A fitted model's guesses:

ML-r2SCAN+U run on MnSnWO6 (space group P21) finished: shear modulus = 71 GPa
ML-HSE06 with spin–orbit coupling run on In0.4375Ga0.5625P/Al0.625Ga0.375As on GaP(001) (remark: this method failed a lab check) finished: hole barrier from the first layer into the second = -0.17 eV
ML-r2SCAN+rVV10 run on Zn2Ca4AuSnSb2 (space group Pmc21) finished: estimated band gap = 0.00 eV
ML-RPBE run on RhZr4N3 (space group P63/mmc), (0001) surface plane finished: adsorption energy of OH by RPBE = -2.14 eV
ML-GW (G0W0@r2SCAN) run on CdZn3Se4 (space group C2) finished: estimated band gap = 2.41 eV
ML-r2SCAN+rVV10 run on amorphous Ag86Al14 oxide (remark: a learned potential made the glass) finished: Young's modulus = 65 GPa
ML-r2SCAN+rVV10 run on amorphous gallium-germanium-tellurium (10 at.% Ga, 25 at.% Ge and 65 at.% Te) (remark: a learned potential made the glass) finished: density = 5.38 g/cm³
ML-DFT-r2SCAN run on LaLu3O6 (space group C2/m), (131) surface plane finished: ionization potential = 5.24 eV